| crystal | theory | remark | electron barrier from the first layer into the second [eV] |
|---|---|---|---|
| interface of In0.375Ga0.625P0.25Sb0.75 with InxAl1−xP (x = 0.625), (001) orientation, at the in-plane lattice constant of Al0.4375Ga0.5625As | ML-HSE06 with spin–orbit coupling | this method failed a lab check | 0.32 |
| interface of Si1−xGex (x = 0.9375) with Si1−xGex (x = 0.375), (110) orientation, at the in-plane lattice constant of Si0.28125Ge0.71875 | ML-HSE06 with spin–orbit coupling | this method failed a lab check | -0.22 |
| interface of MgxZn1−xO (x = 0.375) with MgxZn1−xO (x = 0.25), (0001) orientation, at the in-plane lattice constant of GaN | ML-HSE06 with spin–orbit coupling | this method failed a lab check | -0.19 |
| interface of AlAs1−xPx (x = 0.75) with In0.1875Al0.3125Ga0.5P, (001) orientation, at the in-plane lattice constant of GaAs | ML-HSE06 with spin–orbit coupling | this method failed a lab check | 0.30 |
| interface of InxGa1−xAs (x = 0.5625) with In0.3125Al0.5625Ga0.125As, (001) orientation, at the in-plane lattice constant of In0.875Al0.125As | ML-HSE06 with spin–orbit coupling | this method failed a lab check | 0.63 |
| interface of InxGa1−xP (x = 0.8125) with GaAs1−xSbx (x = 0.9375), (001) orientation, at the in-plane lattice constant of InAs | ML-HSE06 with spin–orbit coupling | this method failed a lab check | 0.40 |
| interface of MgS1−xTex (x = 0.5625) with InAs, (001) orientation, at the in-plane lattice constant of GaSb | ML-HSE06 with spin–orbit coupling | this method failed a lab check | -1.58 |
| ZnSe0.75Te0.25/AlP0.9375Sb0.0625 on Zn0.6875Mg0.3125S(001) | ML-HSE06 with spin–orbit coupling | this method failed a lab check | -0.42 |